Task: estimate the ML-r²SCAN result for melt-quenched amorphous Cu-Co-P (32 at.% Co and 19 at.% P, balance Cu) (remark: a learned potential made the glass).
Answer: gravimetric density 8.07 g/cm^3

Q: What does ML-r²SCAN give for melt-quenched amorphous W-Si-Cu-Hf (18 at.% Si, 11 at.% Cu and 7 at.% Hf, balance W) (remark: a learned potential made the glass)?
A: The gravimetric density is 15.36 g/cm^3.

Task: estimate the ML-r²SCAN+rVV10 result for glassy hafnium zirconium aluminum silicon oxide (Zr/(Hf+Zr+Al+Si) = 0.22, Al/(Hf+Zr+Al+Si) = 0.14, Si/(Hf+Zr+Al+Si) = 0.05) (remark: a learned potential made the glass).
Answer: gravimetric density 7.56 g/cm^3

Q: What does ML-r²SCAN+rVV10 give for glassy tin indium aluminum magnesium oxide (In/(Sn+In+Al+Mg) = 0.26, Al/(Sn+In+Al+Mg) = 0.23, Mg/(Sn+In+Al+Mg) = 0.15) (remark: a learned potential made the glass)?
A: The gravimetric density is 5.64 g/cm^3.

Task: estimate the ML-r²SCAN+rVV10 result for amorphous Si62Nb38 oxynitride with 32% N (remark: a learned potential made the glass).
Answer: gravimetric density 3.56 g/cm^3

Task: estimate the ML-r²SCAN+rVV10 result for amorphous Sb34As17Se49 (remark: a learned potential made the glass).
Answer: gravimetric density 5.16 g/cm^3

Task: estimate the ML-r²SCAN+rVV10 result for glassy Ge-Ba-Se (29 at.% Ba and 25 at.% Se, balance Ge) (remark: a learned potential made the glass).
Answer: gravimetric density 5.08 g/cm^3

Q: What does ML-r²SCAN+rVV10 give for amorphous Si71B29 oxynitride with 8% N (remark: a learned potential made the glass)?
A: The gravimetric density is 2.14 g/cm^3.

Task: estimate the ML-r²SCAN+rVV10 result for amorphous Si53Hf24Zn15Zr8 oxide (remark: a learned potential made the glass).
Answer: gravimetric density 4.58 g/cm^3

Task: estimate the ML-r²SCAN+rVV10 result for amorphous In69Zn23Ta5Ga3 oxide (remark: a learned potential made the glass).
Answer: gravimetric density 6.75 g/cm^3

Task: estimate the ML-r²SCAN+rVV10 result for glassy Se-Te-Zn (36 at.% Te and 6 at.% Zn, balance Se) (remark: a learned potential made the glass).
Answer: gravimetric density 4.97 g/cm^3

Task: estimate the ML-r²SCAN+rVV10 result for glassy indium barium niobium oxide (Ba/(In+Ba+Nb) = 0.45, Nb/(In+Ba+Nb) = 0.06) (remark: a learned potential made the glass).
Answer: gravimetric density 5.95 g/cm^3

Task: estimate the ML-r²SCAN+rVV10 result for amorphous Na76Hf24 oxide (remark: a learned potential made the glass).
Answer: gravimetric density 4.71 g/cm^3

Task: estimate the ML-r²SCAN result for melt-quenched amorphous W-Zr (26 at.% Zr, balance W) (remark: a learned potential made the glass).
Answer: gravimetric density 14.72 g/cm^3

Q: What does ML-r²SCAN+rVV10 give for amorphous Ga45Sb28Zn15Sn12 oxide (remark: a learned potential made the glass)?
A: The gravimetric density is 5.79 g/cm^3.

Q: What does ML-r²SCAN+rVV10 give for glassy Sb-Se (45 at.% Se, balance Sb) (remark: a learned potential made the glass)?
A: The gravimetric density is 5.54 g/cm^3.

Q: What does ML-r²SCAN+rVV10 give for glassy silicon lanthanum magnesium potassium oxide (La/(Si+La+Mg+K) = 0.12, Mg/(Si+La+Mg+K) = 0.11, K/(Si+La+Mg+K) = 0.07) (remark: a learned potential made the glass)?
A: The gravimetric density is 2.94 g/cm^3.

Task: estimate the ML-r²SCAN+rVV10 result for glassy IGZO (Zn:Ga:In = 59:29:12) (remark: a learned potential made the glass).
Answer: gravimetric density 5.61 g/cm^3

Task: estimate the ML-r²SCAN+rVV10 result for amorphous Si83Ba11Mg6 oxynitride with 59% N (remark: a learned potential made the glass).
Answer: gravimetric density 3.22 g/cm^3

Q: What does ML-r²SCAN+rVV10 give for glassy Se-Ge-Zn-Te (34 at.% Ge, 15 at.% Zn and 4 at.% Te, balance Se) (remark: a learned potential made the glass)?
A: The gravimetric density is 4.80 g/cm^3.

Task: estimate the ML-r²SCAN+rVV10 result for amorphous Al33Hf26Co25Si16 oxide (remark: a learned potential made the glass).
Answer: gravimetric density 5.48 g/cm^3

Task: estimate the ML-r²SCAN+rVV10 result for glassy aluminum lanthanum boron zirconium oxide (La/(Al+La+B+Zr) = 0.23, B/(Al+La+B+Zr) = 0.2, Zr/(Al+La+B+Zr) = 0.18) (remark: a learned potential made the glass).
Answer: gravimetric density 4.39 g/cm^3

Task: estimate the ML-r²SCAN+rVV10 result for amorphous Sb37Si21As11Te31 (remark: a learned potential made the glass).
Answer: gravimetric density 5.22 g/cm^3

Q: What does ML-r²SCAN give for melt-quenched amorphous Ni-Ti-Hf (11 at.% Ti and 6 at.% Hf, balance Ni) (remark: a learned potential made the glass)?
A: The gravimetric density is 9.18 g/cm^3.

Q: What does ML-r²SCAN+rVV10 give for glassy tantalum germanium zirconium tungsten oxide (Ge/(Ta+Ge+Zr+W) = 0.28, Zr/(Ta+Ge+Zr+W) = 0.19, W/(Ta+Ge+Zr+W) = 0.11) (remark: a learned potential made the glass)?
A: The gravimetric density is 5.95 g/cm^3.

Q: What does ML-r²SCAN+rVV10 give for glassy Te-Sb-Se (26 at.% Sb and 19 at.% Se, balance Te) (remark: a learned potential made the glass)?
A: The gravimetric density is 5.68 g/cm^3.

Task: estimate the ML-r²SCAN result for melt-quenched amorphous Mo-W-B (29 at.% W and 10 at.% B, balance Mo) (remark: a learned potential made the glass).
Answer: gravimetric density 12.42 g/cm^3

Task: estimate the ML-r²SCAN+rVV10 result for amorphous Ga68Ta32 oxide (remark: a learned potential made the glass).
Answer: gravimetric density 6.14 g/cm^3

Q: What does ML-r²SCAN+rVV10 give for glassy Te-In-S (11 at.% In and 8 at.% S, balance Te) (remark: a learned potential made the glass)?
A: The gravimetric density is 5.62 g/cm^3.

Task: estimate the ML-r²SCAN+rVV10 result for amorphous Hf59Al41 oxynitride with 44% N (remark: a learned potential made the glass).
Answer: gravimetric density 7.70 g/cm^3

Task: estimate the ML-r²SCAN+rVV10 result for glassy Si-S-Ge-Te (39 at.% S, 14 at.% Ge and 5 at.% Te, balance Si) (remark: a learned potential made the glass).
Answer: gravimetric density 2.73 g/cm^3

Q: What does ML-r²SCAN+rVV10 give for amorphous Ga85Sr15 oxide (remark: a learned potential made the glass)?
A: The gravimetric density is 5.02 g/cm^3.